Crystal	Space group	Case	Functional	Remark	Result
HoAs (100) contact to Cs2PtCl6 (100)	-	-	ML-r2SCAN+rVV10 with HSE06 band edges	this method failed a lab check; 4f levels left out	φBn 0.63 eV
Al	Im-3m	dilute Sb solute	ML-r2SCAN meta-GGA	-	dissolution energy from the elemental solute 1.37 eV